formula  space group  theory  result
ordered Rb1.5Li0.5WO4  P-3m1  ML-r²SCAN shifted to the HSE06 gap  ideal solar conversion efficiency of a 0.5 micron thick PV cell without phonon-assisted absorption 0.0 %
PtIrRh2Ag4  I4/mmm  ML-r²SCAN  cohesive energy per atom 4.23 eV per atom